Surrogate-model predictions

tetragonal TaP(001) on tetragonal RbAlF<sub>4</sub>(001) was studied in ML-predicted r2SCAN+rVV10 (remark: this method failed a lab check: work of separation), where its work of separation equals 0.28 J/m2.
P6/mmm YCu5(0001) on P63/mmc Na3P(0001) was studied in ML-predicted r2SCAN+rVV10 (remark: this method failed a lab check: work of separation), where its work of separation equals 1.36 J/m2.
cubic LiZn(111) on cubic CoSi(100) was studied in ML-predicted r2SCAN+rVV10, where its work of separation equals 2.08 J/m2.
Within ML-predicted r2SCAN+rVV10, tetragonal FeNi(101) on MoSi2-type TaNi<sub>2</sub>(001) is found to have a work of separation of 4.34 J/m2.
Within ML-predicted r2SCAN+rVV10, orthorhombic PdSi(101) on tetragonal CuAu(110) is found to have a work of separation of 2.66 J/m2.
tetragonal TiAl<sub>3</sub>(112) on orthorhombic perovskite NaMgF<sub>3</sub>(001) was studied in ML-predicted r2SCAN+rVV10 (remark: this method failed a lab check: work of separation), where its work of separation equals 0.68 J/m2.
orthorhombic Cr<sub>3</sub>C<sub>2</sub>(100) on tetragonal Zr<sub>3</sub>Te(100) was studied in ML-predicted r2SCAN+rVV10, where its work of separation equals 4.09 J/m2.
P6222 TaGe2(0001) on P-3m1 Sb2Te(0001) was studied in ML-predicted r2SCAN+rVV10, where its work of separation equals 1.16 J/m2.
hexagonal AlB<sub>2</sub>(0001) on antiperovskite Sr<sub>3</sub>BiN(110) was studied in ML-predicted r2SCAN+rVV10 (remark: this method failed a lab check: work of separation), where its work of separation equals 1.26 J/m2.
Within ML-predicted r2SCAN+rVV10, P-3m1 TiS2(0001) on I-42d CuPN2(100) is found to have a work of separation of 0.73 J/m2.
F-43m GaAs(110) on Pnma SrY2O4(001) was studied in ML-predicted r2SCAN+rVV10, where its work of separation equals 0.78 J/m2.
I41/a BaWO4(112) on Pm-3m LaAlO3(100) was studied in ML-predicted r2SCAN+rVV10, where its work of separation equals 1.3 J/m2.
Within ML-predicted r2SCAN+rVV10, orthorhombic CaTiO<sub>3</sub>(010) on rock-salt NaH(100) is found to have a work of separation of 0.85 J/m2.
R-3m YOF(01-12) on P63/mmc MoSe2(0001) was studied in ML-predicted r2SCAN+rVV10, where its work of separation equals 0.37 J/m2.
rhombohedral AgInO<sub>2</sub>(01-12) on tetragonal Ga<sub>2</sub>AsP(100) [zincblende (110)] was studied in ML-predicted r2SCAN+rVV10, where its work of separation equals 0.89 J/m2.
half-Heusler NbFeSb(110) on InSe(0001) [P6<sub>3</sub>/mmc] was studied in ML-predicted r2SCAN+rVV10, where its work of separation equals 0.84 J/m2.
Within ML-predicted r2SCAN+rVV10, L12 NbIr<sub>3</sub>(100) on orthorhombic NiSi(001) is found to have a work of separation of 4.63 J/m2.
cubic ScPd<sub>3</sub>(110) on rutile IrO<sub>2</sub>(100) was studied in ML-predicted r2SCAN+rVV10, where its work of separation equals 3.39 J/m2.
cubic LaRh<sub>2</sub>(110) on cubic TbHg(110) was studied in ML-predicted r2SCAN+rVV10, where its work of separation equals 3.07 J/m2.
Within ML-predicted r2SCAN+rVV10, cubic ZrIr<sub>3</sub>(111) on hexagonal ScAl<sub>3</sub>C<sub>3</sub>(0001) (remark: this method failed a lab check: work of separation) is found to have a work of separation of 2.11 J/m2.
tetragonal AgGaS<sub>2</sub>(110) on rhombohedral RbDyS<sub>2</sub>(10-11) was studied in ML-predicted r2SCAN+rVV10, where its work of separation equals 0.5 J/m2.
Fm-3m Pd(100) on Fm-3m Rh(100) was studied in ML-predicted r2SCAN+rVV10, where its work of separation equals 5.14 J/m2.
Within ML-predicted r2SCAN+rVV10, P-3m1 Ni2In3(0001) on Pnma SrCaGe(100) (remark: this method failed a lab check: work of separation) is found to have a work of separation of 1.47 J/m2.
Within ML-predicted r2SCAN+rVV10, I41/amd Zr9S2(001) on I4/mmm Ca4Bi2O(001) (remark: this method failed a lab check: work of separation) is found to have a work of separation of 1.39 J/m2.
monoclinic TiO(201) on tetragonal WSi<sub>2</sub>(101) was studied in ML-predicted r2SCAN+rVV10, where its work of separation equals 2.84 J/m2.
Within ML-predicted r2SCAN+rVV10, Ni(111) on Ni2Si(210) (Co2Si structure) (remark: this method has passed no lab check, and failed one on pairs that react) is found to have a work of separation of 4.54 J/m2.
Within ML-predicted r2SCAN+rVV10, hexagonal Ta<sub>2</sub>AlC(0001) on trigonal Ti<sub>3</sub>O(10-11) is found to have a work of separation of 4.5 J/m2.
Within ML-predicted r2SCAN+rVV10, AuCu3-type TmIn<sub>3</sub>(100) on rock-salt PaAs(100) is found to have a work of separation of 1.58 J/m2.
Pnma PtSi(100) on Pnma PdGe(011) was studied in ML-predicted r2SCAN+rVV10, where its work of separation equals 2.79 J/m2.
Within ML-predicted r2SCAN+rVV10, hexagonal YB<sub>2</sub>(11-20) on cubic InSb(110) (remark: this method failed a lab check: work of separation) is found to have a work of separation of 1.52 J/m2.
Within ML-predicted r2SCAN+rVV10, P63/mmc GaS(0001) on Fm-3m Rb2TeCl6(111) is found to have a work of separation of 0.22 J/m2.
fcc Pt(110) on A15 Nb<sub>3</sub>Au(110) was studied in ML-predicted r2SCAN+rVV10, where its work of separation equals 5.92 J/m2.